Estimates, from a fitted model

Columns: ML-estimated enthalpy of formation [eV/atom]; ML-estimated polycrystalline shear modulus [GPa]
Se₅O₅N₆: 0.10 10
La₃Re₇: -0.04 38
Li4NbN3: -0.93 52
Cr₃O₈: -1.64 13
Cs3SnI6Br: -1.22 4.7
ZrPd0.1Br3 (P63/mcm): -1.57 9
Si₂Au: -0.03 49
Zn11In2: -0.03 28
Mn₂.₈₂Ni₀.₁₈In: -0.06 47
AgTeF₃: -1.49 10
PbZnF₄: -2.48 25
YKRb₂Cl₆: -2.45 9
FeMgO₂: -2.29 78
HgSb₂ (I4₁22): 0.02 15
FeHoS₃: -1.45 38
Zr₀.₇Ti₀.₃O₂: -3.60 90